Approximate values from a learned model (not first-principles results):

| Formula | Method | Remark | Work of separation [J/m²] |
|---|---|---|---|
| P-3m1 ZrS2(0001) on R-3m Cs2O(0001) | ML-r2SCAN+rVV10 | this method failed a lab check | 0.59 |
| Pd(100)/monoclinic Al2O3(100) stack | ML-r2SCAN+rVV10 | this method failed a lab check | 0.93 |
| Pm-3m BaZrO3(110) on P63mc AlN(11-20) | ML-r2SCAN+rVV10 | this method failed a lab check | 1.92 |
| MgBe2N2(0001)/Ge(111) stack | ML-r2SCAN+rVV10 | this method failed a lab check | 0.64 |
| KMgF3(100)/ThSiO4(100) stack | ML-r2SCAN+rVV10 | this method failed a lab check | 0.97 |
| Cu2GeS3(010)/CsPbCl3(100) stack | ML-r2SCAN+rVV10 | this method failed a lab check | 0.43 |
| TiN(100)/BaSiF6(10-10) stack | ML-r2SCAN+rVV10 | this method failed a lab check | 0.44 |
| Li(110)/Li3Sb(110) stack, coincidence cell 2 | ML-r2SCAN+rVV10 | this method failed a lab check | 0.99 |
| Ta(110)/Rh2P(111) stack, coincidence cell 2 | ML-r2SCAN+rVV10 | this method failed a lab check | 4.32 |
| PdTe(0001)/polar orthorhombic ZrO2(110) stack, coincidence cell 3 | ML-r2SCAN+rVV10 | this method failed a lab check | 0.84 |
| InGa3N4(010) [wurtzite (11-20)]/Cu2ZnGeSe4(001) stack | ML-r2SCAN+rVV10 | this method failed a lab check | 1.04 |
| YCuS2(100)/SmSI(0001) stack | ML-r2SCAN+rVV10 | this method failed a lab check | 0.21 |
| PbS(110)/TaON(100) stack, coincidence cell 2 | ML-r2SCAN+rVV10 | this method failed a lab check | 0.64 |
| Fm-3m Pt(111) on I-42m Cu2ZnGeS4(001) | ML-r2SCAN+rVV10 | this method failed a lab check | 1.48 |
| SrMg(111)/hexagonal BN(0001) stack | ML-r2SCAN+rVV10 | this method failed a lab check | 0.27 |
| Fm-3m LiI(100) on R-3m Sb2Te3(0001) | ML-r2SCAN+rVV10 | this method failed a lab check | 0.24 |
| FeSe2(010)/rhombohedral Al2O3(01-12) stack, coincidence cell 3 | ML-r2SCAN+rVV10 | this method failed a lab check | 0.59 |
| P63/mmc C(0001) on C2/m CuNbO3(110) | ML-r2SCAN+rVV10 | this method failed a lab check | 0.26 |
| hexagonal BN(0001)/Ru(10-10) stack | ML-r2SCAN+rVV10 | this method failed a lab check | 0.87 |
| Ti5Al2C3(0001)/V6Si5(010) stack | ML-r2SCAN+rVV10 | this method failed a lab check | 4.41 |
| CuRhO2(10-11)/LaP(100) stack | ML-r2SCAN+rVV10 | this method failed a lab check | 2.32 |
| TiN(100)/Sr3Ge2O7(100) (Cmcm) stack | ML-r2SCAN+rVV10 | this method failed a lab check | 0.81 |
| AlSb(111)A/rhombohedral Al2O3(0001) stack | ML-r2SCAN+rVV10 | this method failed a lab check | 1.34 |
| P-3m1 Ta2C(0001) on Fm-3m TiC(100), fit 2 | ML-r2SCAN+rVV10 | this method failed a lab check | 4.44 |
| SrP(10-10)/LaYO3(100) stack | ML-r2SCAN+rVV10 | this method failed a lab check | 1.36 |
| Fm-3m Mg2Ge(111) on Pnma LaScO3(001) | ML-r2SCAN+rVV10 | this method failed a lab check | 1.16 |
| K3As(10-10)/TiO2(112) (I41/amd) stack | ML-r2SCAN+rVV10 | this method failed a lab check | 0.64 |
| Bi2MgO6(110)/HfSe3(001) stack | ML-r2SCAN+rVV10 | this method failed a lab check | 0.56 |
| Ti5Si3(10-11)/BeO(10-10) stack | ML-r2SCAN+rVV10 | this method failed a lab check | 1.25 |
| TaSi2(10-11)/SnO(001) stack | ML-r2SCAN+rVV10 | this method failed a lab check | 0.95 |
| Pnma SrZrO3(010) on I-42d CuGaSe2(110) | ML-r2SCAN+rVV10 | this method failed a lab check | 0.86 |
| P-6m2 WC(11-20) on P63/mmc Ti2AlN(0001) | ML-r2SCAN+rVV10 | this method failed a lab check | 5.76 |